| formula | space group | case | functional | remark | result |
|---|---|---|---|---|---|
| Ir6CrSn | Pm-3, #200 | - | ML-r2SCAN meta-GGA | - | unscreened plasma frequency 3.95 eV |
| CrNbWO5N | Cc, #9 | - | ML-r2SCANh | - | predicted band gap 1.35 eV |
| As2O5(100) surface | C2/c, #15 | from the bulk band edges | ML-HSE06 hybrid DFT | - | IP 10.02 eV |
| SnTi on amorphous HfSiO4 with 7 O/nm² between them | - | - | ML-r2SCAN meta-GGA | a learned potential made the glass | W_sep (unrelaxed) 1.79 J/m2 |